1. ML MoSSe (Se side down) contacted by TiC(100): ML-r2SCAN+rVV10 unrelaxed W_sep 0.4 J m-2